Compound & Method & Remark & Mass per unit volume [g/cm3] \\
\hline
melt-quenched amorphous Si–B–Al–Zn–O (16.1 at.% Si, 13.9 at.% B, 4.1 at.% Al, 3.4 at.% Zn and 62.5 at.% O) & ML-r2SCAN+rVV10 & a learned potential made the glass & 2.3 \\
melt-quenched amorphous Al–Sr–O (35.7 at.% Al, 5.3 at.% Sr and 58.9 at.% O) & ML-r2SCAN+rVV10 & a learned potential made the glass & 3.3 \\
a-FeWB (atomic ratio Fe:W:B = 85:3:12) & ML-r²SCAN & a learned potential made the glass & 8.0 \\
amorphous Si19S81 & ML-r2SCAN+rVV10 & a learned potential made the glass & 2.0 \\
amorphous Mo66P19Ir12Si3 & ML-r²SCAN & a learned potential made the glass & 10.2 \\
melt-quenched amorphous GeSiTeS (atomic ratio Ge:Si:Te:S = 9:19:49:23) & ML-r2SCAN+rVV10 & a learned potential made the glass & 4.1 \\
melt-quenched amorphous GeSbSe (atomic ratio Ge:Sb:Se = 8:21:71) & ML-r2SCAN+rVV10 & a learned potential made the glass & 4.8 \\
melt-quenched amorphous Al–Hf–Sr–O–N (15.6 at.% Al, 13.6 at.% Hf, 10.8 at.% Sr, 57 at.% O and 3 at.% N) & ML-r2SCAN+rVV10 & a learned potential made the glass & 5.8 \\
amorphous In9As3Se67Te21 & ML-r2SCAN+rVV10 & a learned potential made the glass & 4.9 \\
melt-quenched amorphous GeTeS (atomic ratio Ge:Te:S = 21:13:66) & ML-r2SCAN+rVV10 & a learned potential made the glass & 3.0 \\
melt-quenched amorphous Ta–Al–O–N (27.6 at.% Ta, 6.1 at.% Al, 43.1 at.% O and 23.2 at.% N) & ML-r2SCAN+rVV10 & a learned potential made the glass & 8.0 \\
amorphous Ag35Se65 & ML-r2SCAN+rVV10 & a learned potential made the glass & 6.3 \\
melt-quenched amorphous Ti–Bi–Ta–La–O (12.5 at.% Ti, 9.5 at.% Bi, 9.1 at.% Ta, 2.7 at.% La and 66.2 at.% O) & ML-r2SCAN+rVV10 & a learned potential made the glass & 6.9 \\
melt-quenched amorphous SnSbSeS (atomic ratio Sn:Sb:Se:S = 7:35:52:6) & ML-r2SCAN+rVV10 & a learned potential made the glass & 5.2 \\
melt-quenched amorphous W–Sr–Si–O (13.5 at.% W, 12.2 at.% Sr, 7.2 at.% Si and 67.1 at.% O) & ML-r2SCAN+rVV10 & a learned potential made the glass & 5.0 \\
amorphous Ca66Te34 & ML-r²SCAN & a learned potential made the glass & 3.0 \\